Compound & Theory & Dens. [g/cm3] \\
\hline
amorphous As92Sr8 oxynitride with 22% N & an ML model of a learned potential & 4.03 \\